Surrogate-model predictions

{"formula": "3C-SiC", "case": "Ge atom occupying a C site beside Al in place of one Si atom", "xc": "ML-estimated HSE06", "pair binding energy (Al_Si(-1) + Ge_C(+1) → Al_Si–Ge_C(0)) [eV]": 0.8}
{"formula": "monoclinic HfO2", "case": "Ag on Hf's site next to Y on Hf's site", "xc": "estimated HSE06", "remark": "shallow levels aren't counted", "depth of the -2/-3 level below the CBM [eV]": 3.6}